ML-r2SCAN meta-GGA gives CuAl on AlP(001) an interface energy of 1.19 J/m².

ML-r2SCAN meta-GGA gives Si(110) with a ScB12 overlayer, with segregated Bi an interface energy of 1.56 J/m².

ML-r2SCAN meta-GGA predicts that 4H-SiC(0001) with a TiRh3 overlayer has an interface energy of 0.73 J/m².

ML-r2SCAN meta-GGA predicts that ErPt2 on ZnSe(001) has an interface energy of 0.09 J/m².

ML-r2SCAN meta-GGA gives diamond(110) with a ScNi2 overlayer an interface energy of 3.59 J/m².

ML-r2SCAN meta-GGA gives Ir2Si on Ga2AsSb(001) an interface energy of 0.79 J/m².

ML-r2SCAN meta-GGA predicts that AuAl2 on Si(001), with segregated Sb has an interface energy of 1.09 J/m².

ML-r2SCAN meta-GGA gives 6H-SiC(000-1) with an AuAl2 overlayer an interface energy of 1.95 J/m².

ML-r2SCAN meta-GGA gives PdSi on CdTe(110) an interface energy of 0.69 J/m².

ML-r2SCAN meta-GGA gives CdSe(000-1) with a Hf2Au overlayer an interface energy of -0.15 J/m².

ML-r2SCAN meta-GGA predicts that diamond(001) with a Pt3Sn overlayer has an interface energy of 4.13 J/m².

ML-r2SCAN meta-GGA predicts that In2AsP(001) with a Co overlayer has an interface energy of 1.39 J/m².

ML-r2SCAN meta-GGA predicts that CdSe(0001) with an YGa overlayer has an interface energy of -1.61 J/m².

ML-r2SCAN meta-GGA predicts that c-BN(110) with an Er3Si5 overlayer has an interface energy of 2.72 J/m².

ML-r2SCAN meta-GGA gives N-terminated diamond(001) with a WNi4 overlayer an interface energy of 3.46 J/m².

ML-r2SCAN meta-GGA predicts that diamond(110) with a NbPt2 overlayer has an interface energy of 4.42 J/m².